A fitted model's guesses (not calculations):

When O replacing N in orthorhombic Mg3MoN4 (Pmn21) is calculated with ML-HSE06 (remark: further charges may be stable), the transition level above valence band (+1/0) is 3.34 eV.
We ran ML-HSE06 on a Cu-site vacancy in trigonal CuSbSe2 (P3m1) (remark: further charges may be stable) and found that its transition level above valence band (+1/0) is 0.07 eV.
We ran ML-DD-RSH-CAM on Sr replacing Rb in tetragonal H5MgRb3 (I4/mcm) (remark: further charges may be stable) and found that its transition level above valence band (+1/0) is 5.11 eV.
We ran ML-r2SCAN with HSE06 band edges on interstitial Sr in SrCa4O5 (C2/m) (remark: further charges may be stable) and found that its transition level above valence band (+1/0) is 4.98 eV.
When the Li interstitial in orthorhombic CaGd2O4 (Cmcm) is calculated with ML-HSE06 (remark: further charges may be stable), the transition level above valence band (+1/0) is 4.55 eV.
We ran ML-HSE06 on Sb replacing Sn in orthorhombic SnSr2 (Pnma) (remark: further charges may be stable) and found that its transition level above valence band (+1/0) is 0.57 eV.
When a La-site vacancy in trigonal As2LaLi2Na (P-3m1) is calculated with ML-HSE06 (remark: further charges may be stable), the transition level above valence band (+1/0) is 0.23 eV.
When a Lu-site vacancy in rhombohedral Cu3LuS3 (R-3) is calculated with ML-DD-RSH-CAM (remark: further charges may be stable), the transition level above valence band (+1/0) is 0.12 eV.
We ran ML-r2SCAN with HSE06 band edges on the H interstitial in cubic Mg3P2 (Ia-3) (remark: further charges may be stable) and found that its transition level above valence band (+1/0) is 1.52 eV.
When Zr replacing Sc in trigonal Cu2GaO4Sc (P-3m1) is calculated with ML-DD-RSH-CAM (remark: further charges may be stable), the transition level above valence band (+1/0) is 3.28 eV.
When Zr replacing Pr in monoclinic Pr2(HPO3)3·H2O (P21/c) is calculated with ML-DD-RSH-CAM (remark: further charges may be stable; 4f levels left out), the transition level above valence band (+1/0) is 6.41 eV.
When a native Ta interstitial in monoclinic GaO4Ta (C2/m) is calculated with ML-HSE06 (remark: further charges may be stable), the transition level above valence band (+1/0) is 4.52 eV.